| Formula | Symmetry | Functional | Predicted band gap [eV] |
|---|---|---|---|
| ordered Mo₀.₅W₀.₅O₃ | Pc | ML-hybrid DFT (HSE06) | 3.02 |
| Ba2 Se5 Zn3 | I4̄m2 | ML-hybrid DFT (HSE06) | 2.12 |